Surrogate-model predictions

ML-predicted r2SCAN+rVV10 gives trigonal V$_6$C$_5$(0001) on a cubic ZnTe(100) substrate (remark: this method failed a lab check: work of separation) an ideal work of separation (W$_{sep}$) of 1.19 J m⁻².
ML-predicted r2SCAN+rVV10 gives tetragonal Hf$_2$Si(001) on a cubic YPt$_3$(100) substrate an ideal work of separation (W$_{sep}$) of 6.14 J m⁻².
ML-predicted r2SCAN+rVV10 predicts that cubic Pb(100) on a hexagonal ThNi$_2$(10-11) substrate has an ideal work of separation (W$_{sep}$) of 1.8 J m⁻².
ML-predicted r2SCAN+rVV10 predicts that trigonal Ge$_2$Sb$_2$Te$_5$(0001) on a cubic K$_2$Te(111) substrate has an ideal work of separation (W$_{sep}$) of 0.21 J m⁻².